A machine-learned model estimated all of the following values to approximate the stated functional; they are not calculations or measurements. Some random noise has been added.

For the solute segregation energy (energy with the dopant at its preferred interface site less that with it in the semiconductor) of one Zr atom in an interstitial position at the interface of Ge(110) with an overlayer of Ni3Ge (Cu3Au type) (remark: an idealized interface), ML-r2SCAN yields -2.9 eV.
Turning to an extra Nb atom between lattice sites at the interface of HfOs on Si(110) (remark: an idealized interface), the ML-r2SCAN segregation energy per dopant atom amounts to -2.12 eV.
For a system consisting of N occupying one Si site at the Si(110) face beneath a layer of ScNi2Ga (remark: an idealized interface), the ML-r2SCAN minimum segregation energy (interface minus semiconductor interior, at the most favourable site) is -3.0 eV.
In the ML-r2SCAN description of the Pt_i defect located at the SiGe(001)/RhSi boundary (remark: an idealized interface), the interface segregation energy (lowest-energy interface site minus semiconductor bulk site) is -2.3 eV.
Method: ML-r2SCAN; property: interfacial segregation energy (energy at the preferred interface site, taking the semiconductor interior as zero); structure: the Ti_i defect where amorphous Sc0.9Hf0.1O1.55 meets Si(001) (remark: an idealized interface; a learned potential made the glass); value: -1.3 eV.
In this work, the dopant segregation energy for a substitutional S atom at the interface between Sr and Si(110) (remark: an idealized interface) at the ML-r2SCAN level is -3.2 eV.
The ML-r2SCAN prediction for the energy of segregation (dopant at the optimal interface site minus dopant in the semiconductor) of the B interstitial at the SiGe(110) face beneath a layer of NiSi (remark: an idealized interface) is -3.2 eV.
The ML-r2SCAN result for the segregation energy (final minus initial energy as the dopant leaves the semiconductor interior for the best interface site) of an extra Ru atom between lattice sites at the plane of contact between amorphous Al0.6Nd0.4O1.5 and Si(001) (remark: an idealized interface; a learned potential made the glass) is about -0.1 eV.
Going by ML-r2SCAN, the segregation energy for one Mg atom in place of a host Si atom at the interface of Si(001) with an overlayer of amorphous Al2Hf2O7 (remark: an idealized interface; a learned potential made the glass) should be -1.7 eV.
